Machine-learning estimates, not calculations

Task: estimate the ML-estimated r2SCAN+rVV10 result for an Ir(100) [Fm-3m]/CaCl2(110) [Pnnm] junction (remark: this method failed a lab check: work of separation).
Answer: work of separation per unit area 0.65 J/m²

Q: What does ML-estimated r2SCAN+rVV10 give for P6/mmm ScB2(10-11) on P312 SrGeTeO6(0001) (remark: this method failed a lab check: work of separation)?
A: The work of separation per unit area is 0.7 J/m².

Q: What does ML-estimated r2SCAN+rVV10 give for a SrHg(100) [Pm-3m]/Tc(10-10) [P63/mmc] junction?
A: The work of separation per unit area is 2.52 J/m².

Task: estimate the ML-estimated r2SCAN+rVV10 result for a NdPt2(111) [Fd-3m]/Cu3Au(111) [Pm-3m] junction.
Answer: work of separation per unit area 3.01 J/m²

Task: estimate the ML-estimated r2SCAN+rVV10 result for a WB(001) [I41/amd]/Cu3Sn(100) [Pmmn] junction.
Answer: work of separation per unit area 2.93 J/m²

Q: What does ML-estimated r2SCAN+rVV10 give for a Ta2Se(001) [P4/nmm]/Pt2Si(112) [I4/mmm] junction?
A: The work of separation per unit area is 0.78 J/m².

Q: What does ML-estimated r2SCAN+rVV10 give for a Mo2C(111) [Pbcn]/AuSn(10-10) [P63/mmc] junction?
A: The work of separation per unit area is 2.64 J/m².

Task: estimate the ML-estimated r2SCAN+rVV10 result for a Nb3B4(001) [Immm]/InI(111) [Cmcm] junction (remark: this method failed a lab check: work of separation).
Answer: work of separation per unit area 1.82 J/m²

Task: estimate the ML-estimated r2SCAN+rVV10 result for CuPd(110) on CoSi(001) (FeSi structure) (remark: this method has passed no lab check, and failed one on pairs that react).
Answer: interface separation energy 3.63 J/m²

Q: What does ML-estimated r2SCAN+rVV10 give for a Re(10-10) [P63/mmc]/Ti2N(110) [P42/mnm] junction?
A: The work of separation per unit area is 4.85 J/m².

Task: estimate the ML-estimated r2SCAN+rVV10 result for F-43m GaN(111)A on R-3 ScCl3(0001).
Answer: work of separation per unit area 1.37 J/m²

Q: What does ML-estimated r2SCAN+rVV10 give for a LaBi(100) [Fm-3m]/ScRh3(111) [Pm-3m] junction?
A: The work of separation per unit area is 2.29 J/m².

Task: estimate the ML-estimated r2SCAN+rVV10 result for a Ti2InN(10-10) [P63/mmc]/TmIn3(100) [Pm-3m] junction.
Answer: work of separation per unit area 1.59 J/m²

Task: estimate the ML-estimated r2SCAN+rVV10 result for P-3m1 CaCd2Sb2(0001) on Pn-3m SiC2N4(111).
Answer: work of separation per unit area 0.87 J/m²

Task: estimate the ML-estimated r2SCAN+rVV10 result for Fd-3m YIr2(100) on Fm-3m LaSb(100).
Answer: work of separation per unit area 2.09 J/m²

Q: What does ML-estimated r2SCAN+rVV10 give for a Ba3SiO5(001) [I4/mcm]/SiO2(001) [P41212] junction?
A: The work of separation per unit area is 2.8 J/m².

Task: estimate the ML-estimated r2SCAN+rVV10 result for Pm-3m HfRu(110) on Fm-3m ErAs(100).
Answer: work of separation per unit area 2.33 J/m²

Q: What does ML-estimated r2SCAN+rVV10 give for I4/mmm ZrH2(101) on I4/mmm Gd2BiO2(001)?
A: The work of separation per unit area is 1.76 J/m².

Task: estimate the ML-estimated r2SCAN+rVV10 result for a BaNiF6(11-20) [R-3m]/Ba2PCl(10-14) [R-3m] junction.
Answer: work of separation per unit area 2.45 J/m²

Task: estimate the ML-estimated r2SCAN+rVV10 result for a NbSb2(20-1) [C2/m]/LiPd(10-10) [P-6m2] junction.
Answer: work of separation per unit area 2.31 J/m²

Task: estimate the ML-estimated r2SCAN+rVV10 result for P63/mmc Tc(0001) on Ibam Ba2ZnSb2(011) (remark: this method failed a lab check: work of separation).
Answer: work of separation per unit area 1.85 J/m²

Task: estimate the ML-estimated r2SCAN+rVV10 result for the CuPd(110)/Mo-terminated SrMoO3(001) (cubic perovskite type) interface (remark: this method has passed no lab check, and failed one on pairs that react).
Answer: interface separation energy 2 J/m²

Task: estimate the ML-estimated r2SCAN+rVV10 result for an AlB2(0001) [P6/mmm]/Fe2B(001) [I4/mcm] junction.
Answer: work of separation per unit area 4.46 J/m²

Q: What does ML-estimated r2SCAN+rVV10 give for a ZrO2(100) [Pca21]/B(01-12) [R-3m] junction?
A: The work of separation per unit area is 2.88 J/m².

Q: What does ML-estimated r2SCAN+rVV10 give for Cmcm YSi(111) on P63/mmc MoSe2(0001) (remark: this method failed a lab check: work of separation)?
A: The work of separation per unit area is 0.6 J/m².

Task: estimate the ML-estimated r2SCAN+rVV10 result for a KNbO3(100) [Amm2]/PdSe2(001) [Pbca] junction.
Answer: work of separation per unit area 0.35 J/m²

Task: estimate the ML-estimated r2SCAN+rVV10 result for Pbam Ru5Si3(010) on P4/mbm Nb3B2(100).
Answer: work of separation per unit area 4.72 J/m²

Task: estimate the ML-estimated r2SCAN+rVV10 result for an In(101) [I4/mmm]/Na3P(0001) [P63/mmc] junction (remark: this method failed a lab check: work of separation).
Answer: work of separation per unit area 0.92 J/m²

Task: estimate the ML-estimated r2SCAN+rVV10 result for a BaZrN2(001) [P4/nmm]/LiAlGe(110) [F-43m] junction.
Answer: work of separation per unit area 0.86 J/m²

Q: What does ML-estimated r2SCAN+rVV10 give for a V3B4(112) [Immm]/Fe(111) [Im-3m] junction?
A: The work of separation per unit area is 5.01 J/m².

Q: What does ML-estimated r2SCAN+rVV10 give for P63/mmc Zr2InN(0001) on P-31c Ti3O(0001)?
A: The work of separation per unit area is 4.01 J/m².

Q: What does ML-estimated r2SCAN+rVV10 give for I4/mmm ZrH2(101) on Pa-3 PdSb2(100)?
A: The work of separation per unit area is 1.45 J/m².